Neural-network predictions for known or invented materials (not simulated directly):

* Fm-3m Cu(100) on P-4m2 InGaSb2(001) [zincblende (100)]: ML-r2SCAN+rVV10 with HSE06 band edges (remark: this method failed a lab check) E$_c$ − E$_F$ at the interface 0.09 eV
* Ti$_4$CuSi$_7$Ni$_3$Sn in P$\bar{1}$, triclinic: ML-r2SCAN+rVV10 E$_{form}$ -0.54 eV per atom
* single-layer BiOBr supported on CuZn (110): ML-r2SCAN+rVV10 with HSE06 band edges (remark: this method failed a lab check) E$_c$ − E$_F$ at the interface -0.25 eV
* Pnnm FeAs2(010) on C2/m Nb6C5(11-1): ML-r2SCAN+rVV10 (remark: this method failed a lab check) work of separation per unit area 2.29 J/m2
* K$_2$LiCrSe$_4$ in Fddd, orthorhombic: ML-r2SCAN+rVV10 B$_0$ 19.7 GPa
* CuPd (110) bonded to HfN (110) (rock salt structure): ML-r2SCAN+rVV10 (remark: this method failed a lab check) interface separation energy 3.60 J/m2
* non-crystalline TeAlO$_x$ (Te:Al = 89:11): ML-r2SCAN (remark: a learned potential made the glass) ε(0) 20.2
* non-crystalline Cr–As–Te (16 at.% Cr, 38 at.% As and 46 at.% Te): ML-r2SCAN (remark: a learned potential made the glass) ε(0) 21.9
* CaPbTi$_2$O$_6$ in P2$_1$/m, monoclinic: ML-r2SCANh (remark: without LO-TO splitting) ω$_{max}$(Γ) 809 1/cm
* PtAlGeIrSe$_2$ in P2$_1$/c, monoclinic: ML-r2SCAN+D4 E$_{form}$ -0.66 eV per atom
* non-crystalline Si-Mg-O-N (cation ratio Si:Mg = 69:31, N/(N+O) = 0.35): ML-r2SCAN+rVV10 (remark: a learned potential made the glass) per-atom formation energy -2.27 eV per atom
* CsKBi$_2$O$_4$ in C2, monoclinic, $\mathrm{Cu_{i}}$ defect: an ML model of the study of a defect (r2SCAN, against HSE06's band edges) (remark: further charges may be stable) defect formation energy at mid-gap under the most favorable growth conditions 1.13 eV